Neural-network predictions for possibly hypothetical materials (not first-principles results):

Formula, Symmetry, System, Functional, Remark, Result
amorphous Si77Hf17Y3Sr3 oxide, -, -, ML-r2SCAN with HSE06's shift, a learned potential made the glass; this method failed a lab check, predicted Tauc band gap 6.42 eV
amorphous SiTiSrOx (Si:Ti:Sr = 88:8:4), -, -, ML-DFT-r2SCAN, a learned potential made the glass, predicted Eg (with band tails) 3.56 eV
InGaN2 (100) [wurtzite (11-20)] with a hexagonal NbN (10-11) overlayer, -, -, ML-r2SCAN+rVV10 with HSE06 band edges, this method failed a lab check, ΦBn -0.30 eV
MgSe, P63mc, Se on Mg's site, ML-DFT-HSE06, further charges may be stable, (1+/0) donor level above the valence band 0.97 eV
Ge1 K2 Se4 Sn1, Cm, -, ML-HSE06 with spin-orbit coupling, -, predicted electronic band gap 2.15 eV
As (01-12)/SnO monolayer, -, -, ML-r2SCAN+rVV10, -, unrelaxed W_sep 0.28 J/m²
"amorphous Si–As–Se–S (4 at.% Si, 23 at.% As, 46 at.% Se and 27 at.% S)", -, -, ML-r2SCAN+D3, a learned potential made the glass, predicted band gap excluding tail states 1.85 eV
B3 Co7 Y2(100), I4mm, -, "ML-BEEF-vdW, on RPBE's structures", -, N adsorption energy (BEEF-vdW) -1.62 eV
C1 Hf2 S1, P6_3/mmc, "one hafnium and one sulfur atom with their lattice sites swapped, charge: 0", ML-DFT-r2SCAN, -, ΔE for site exchange of a nearby atom pair 10.44 eV
amorphous TiTaLaOx (Ti:Ta:La = 85:8:7), -, -, ML-r2SCAN+rVV10, a learned potential made the glass, ρ 4.58 g/cm^3
Ba3 Ge1 K1 Se3, I-43m, -, ML-r2SCAN+rVV10, -, conduction-band effective mass 0.97 m₀
Sr4Zr6RuAuF40, P1, -, ML-DFT-r2SCAN, -, bulk modulus B0 34.8 GPa
germanium(IV) oxide (GeO2), P3_221, "oxygen monovacancy, in the growth that favours it most", ML-r2SCAN with HSE06 band edges, further charges may be stable, defect formation enthalpy with the Fermi energy at midgap 0.54 eV
Ba2 Ga1 O5 Y1, P2_1/c, oxygen monovacancy, ML-DFT-HSE06, further charges may be stable, (0/1-) acceptor level above the valence band 4.96 eV
C36H16Br4O2, P2_13, -, ML-r2SCAN+rVV10, -, hole mass 11.8 m₀
"amorphous Ga–Ge–Te (18 at.% Ga, 35 at.% Ge and 47 at.% Te)", -, -, ML-r2SCAN+rVV10, a learned potential made the glass, energy of formation -0.06 eV/atom